Estimates from a network trained on simulations for real and hypothetical materials

With ML-r2SCAN+rVV10, we obtain for CH3Br3Sn (Pnma) an energy distance from the lowest conduction band to the next of 0.12 eV.
Calculations on Tl3ZnBr5 (I4/mcm) with ML-r2SCAN+rVV10 yield an energy distance from the lowest conduction band to the next of 0.16 eV.
With ML-r2SCAN+rVV10, we obtain for Na2PtI4 (P4/mmm) an energy distance from the lowest conduction band to the next of 3.33 eV.
With ML-r2SCAN+rVV10, we obtain for Cs2KTe6As3 (P-1) an energy distance from the lowest conduction band to the next of 0.17 eV.
With ML-r2SCAN+rVV10, we obtain for C15H22Cu2 (P21) an energy distance from the lowest conduction band to the next of 0.02 eV.
With ML-r²SCAN, we obtain for Ca(NH3)(BH4)2 (Pnma) an energy distance from the lowest conduction band to the next of 0.01 eV.
Calculations on Na2Ga2SSe3 (C2) with ML-r2SCAN+rVV10 yield an energy distance from the lowest conduction band to the next of 1.00 eV.
With ML-r²SCAN, we obtain for La3B3As2O14 (Immm) an energy distance from the lowest conduction band to the next of 0.64 eV.
With ML-r2SCAN+rVV10, we obtain for Al3In3H12S2N6O8 (Cm) an energy distance from the lowest conduction band to the next of 1.31 eV.
Calculations on RbLiCdCl4 (P21/m) with ML-r2SCAN+rVV10 yield an energy distance from the lowest conduction band to the next of 1.09 eV.
Calculations on Ba2GeSe2S2 (Ama2) with ML-r2SCAN+rVV10 yield an energy distance from the lowest conduction band to the next of 0.53 eV.
Calculations on KHF2 (I4/mcm) with ML-r2SCAN+rVV10 yield an energy distance from the lowest conduction band to the next of 3.13 eV.
With ML-r2SCAN+rVV10, we obtain for Ba3CaS4 (P4/mmm) an energy distance from the lowest conduction band to the next of 0.02 eV.
With ML-r2SCAN+rVV10, we obtain for Rb2NaLi3As2 (Pm) an energy distance from the lowest conduction band to the next of 1.02 eV.
With ML-r²SCAN, we obtain for CuGaW2O8 (C2/c) an energy distance from the lowest conduction band to the next of 0.13 eV.
Calculations on Na3Ac2BiS6 (C2/m) with ML-r2SCAN+rVV10 yield an energy distance from the lowest conduction band to the next of 0.30 eV.